Estimates for ideal, clean interfaces

Compound & Functional & Remark & Result \\
\hline
Sn-terminated 211 MAX-type zirconium tin carbide (0001) covered by zinc(0001) & ML-predicted r2SCAN+rVV10 & this method has passed no lab check, and failed one on pairs that react & interface separation energy 1.4 J/m^2 \\
CrB-type nickel monoboride (111)/cubic zirconium oxysulfide (110) stack & ML-predicted r2SCAN+rVV10 & this method failed a lab check: work of separation & work of separation per unit area 0.9 J/m^2 \\
cubic trivanadium silicide (110)/cubic strontium fluoride (110) stack & ML-predicted r2SCAN+rVV10 & this method failed a lab check: work of separation & work of separation per unit area 1 J/m^2 \\
P63/mmc Ti2AlN(0001) on Fd-3m Pd13Te3(111) & ML-predicted r2SCAN+rVV10 & - & work of separation per unit area 4.4 J/m^2 \\
B20 PdGa(100)/cubic hafnium nitride (100) stack & ML-predicted r2SCAN+rVV10 & - & work of separation per unit area 2.3 J/m^2 \\
Pnnm Pd2B(010) on Fm-3m TaC(100) & ML-predicted r2SCAN+rVV10 & - & work of separation per unit area 2.3 J/m^2 \\
orthorhombic tin monosulfide (100)/tetragonal praseodymium oxytelluride (101) stack & ML-predicted r2SCAN+rVV10 & - & work of separation per unit area 0.6 J/m^2 \\
B2 HoRh(111)/cubic lithium iodide (110) stack & ML-predicted r2SCAN+rVV10 & this method failed a lab check: work of separation & work of separation per unit area 0.9 J/m^2 \\
β-Mn-type Mo3Al2C(110)/cubic potassium hexachlorostannate (110) stack & ML-predicted r2SCAN+rVV10 & this method failed a lab check: work of separation & work of separation per unit area 1.3 J/m^2 \\
cubic SrHg(110)/cubic FeCo(110) stack & ML-predicted r2SCAN+rVV10 & - & work of separation per unit area 2.4 J/m^2 \\
monoclinic Ni5Ge3(100)/tetragonal CdZnTe2(100) [zincblende (110)] stack & ML-predicted r2SCAN+rVV10 & this method failed a lab check: work of separation & work of separation per unit area 1.3 J/m^2 \\
tetragonal AgLaOS(102)/PbFCl-type NdSF(001) stack & ML-predicted r2SCAN+rVV10 & - & work of separation per unit area 1.2 J/m^2 \\